Machine-learning estimates for possibly hypothetical materials (not first-principles results).

When Mg2Ni3Cu (space group P63/mmc) is calculated with ML-r2SCAN, the reflectance at a wavelength of 550 nm is 59.2 %.
When the LiTa3O8(110)/Pt2Ge3(100) interface is calculated with ML-r2SCAN+rVV10, the shortest interatomic distance across the interface is 1.95 Å.